Machine-learning estimates, not calculations

* Fm-3m RbI(100) on Fm-3m Cs2TeCl6(111): ML-r2SCAN+rVV10 work of separation 0.17 J/m²
* cubic TmAu(111)/trigonal SrMg₂Bi₂(101̄1) stack: ML-r2SCAN+rVV10 (remark: this method failed a lab check: work of separation) work of separation 1.39 J/m²
* cubic BaMoO₃(100)/fcc Ag(111) stack: ML-r2SCAN+rVV10 work of separation 1.28 J/m²
* cubic LaPd₃(111)/cubic V₃Sn(100) stack: ML-r2SCAN+rVV10 work of separation 2.94 J/m²